A fitted model's guesses for known or invented materials.

formula, space group, theory, shear modulus [GPa]
Ni(NO3)2, P3221, ML-r2SCAN+U, 13.8
orthorhombic Mg4Zn10Bi3Pd12Rh2, Amm2, ML-r²SCAN, 35.1